# Approximate values from a learned model for real and hypothetical materials

With ML-HSE06 with spin–orbit coupling, we obtain for the GaSb/InP₀.₉₃₇₅As₀.₀₆₂₅ heterojunction, pseudomorphic on In₀.₆₂₅Al₀.₃₇₅As(110) (remark: this method failed a lab check) a conduction-band edge of InAs₀.₀₆₂₅P₀.₉₃₇₅ above that of GaSb of -0.47 eV.
Calculations on GaAs0.5Sb0.5/In0.0625Al0.9375As0.9375P0.0625 on GaAs(110) with ML-HSE06 with spin–orbit coupling (remark: this method failed a lab check) yield a conduction-band edge of In₀.₀₆₂₅Al₀.₉₃₇₅As₀.₉₃₇₅P₀.₀₆₂₅ above that of GaAs₀.₅Sb₀.₅ of 0.01 eV.
Calculations on the Sn/Al₀.₁₈₇₅Ga₀.₈₁₂₅As₀.₇₅P₀.₂₅ heterojunction, pseudomorphic on GaAs₀.₇₅P₀.₂₅(001) with ML-HSE06 with spin–orbit coupling (remark: this method failed a lab check) yield a conduction-band edge of Al₀.₁₈₇₅Ga₀.₈₁₂₅As₀.₇₅P₀.₂₅ above that of Sn of 0.37 eV.
Calculations on the InP/Ga₀.₆₈₇₅In₀.₃₁₂₅P heterojunction, pseudomorphic on InP(110) with ML-HSE06 with spin–orbit coupling (remark: this method failed a lab check) yield a conduction-band edge of In₀.₃₁₂₅Ga₀.₆₈₇₅P above that of InP of -0.01 eV.